Estimated by a model fitted to DFT

| Crystal | Functional | Remark | Work of separation [J/m²] |
|---|---|---|---|
| ScNi2(111) grown on Cu2CdGeSe4(001) | estimated r²SCAN+rVV10 | this method failed a lab check: work of separation | 2.6 |
| P42/mnm RuO2(100) on P4/mbm Ta3B2(100) | estimated r²SCAN+rVV10 | - | 4.5 |
| RuO2(101) grown on NbB(010) | estimated r²SCAN+rVV10 | - | 4.6 |
| Fm-3m Ir2P(110) on Fm-3m Na2O(110) | estimated r²SCAN+rVV10 | this method failed a lab check: work of separation | 1.7 |
| NdPO4(010) grown on YOF(0001) | estimated r²SCAN+rVV10 | - | 0.6 |
| NdGa2(0001) grown on SrGa4O7(100) | estimated r²SCAN+rVV10 | this method failed a lab check: work of separation | 2.9 |
| Pm-3m TmTl(111) on Pnma BeAl2O4(100) | estimated r²SCAN+rVV10 | this method failed a lab check: work of separation | 2.5 |
| Pm-3m VRh3(111) on Fm-3m Li2O(111) | estimated r²SCAN+rVV10 | this method failed a lab check: work of separation | 0.9 |